These calculated values have been blurred a little, so none is exact.

Entry for the complex formed by phosphorus on the silicon site and a silicon monovacancy (P_{Si}–V_{Si}) in α-quartz SiO2 (P3221, #154) (remark: P_Si–v_Si(-1) has rearranged away from the named sites; the host may rearrange around P_Si–v_Si(-1); P_Si–v_Si(-3) may not be converged): approximate r2SCAN ε(-/3-) − Ev = 4.32 eV.
With the approximate r2SCAN functional, the ε(0/2-) − Ev for F on O's site next to Mg on Al's site in α-Al2O3 (R-3c) works out to 7.3 eV.
Q: What is the approximate HSE06 Eb ((N_{O}-V_{O})^• formed from N_{O}′ + V_{O}^••, energy cost of separating the pair) for the complex formed by nitrogen on the oxygen site and an oxygen monovacancy (N_{O}–V_{O}) in indium gallium zinc oxide (InGaZnO4) (P2/m, #10, an ordered alloy)? A: 1.7 eV.
At the approximate r2SCAN level, the ε(4+/3+) − Ev for the complex formed by nitrogen on the oxygen site and sulfur on the oxygen site (N_{O}–S_{O}) in wurtzite ZnO (remark: N_O–S_O(+4) may not be converged; N_O–S_O can rearrange into a lower defect) is -0.33 eV.
For Si on Hf's site next to Ti on Hf's site in monoclinic HfO2 (P21/c), the ε(-/2-) − Ev expected from approximate PBE0 is about 5.56 eV.
With exchange and correlation described by approximate HSE06, the metastable Ec − ε(+/0) for the complex formed by nitrogen on the oxygen site and hydrogen in an interstitial position (N_{O}–H_{i}) in anatase TiO2 is 1.69 eV.
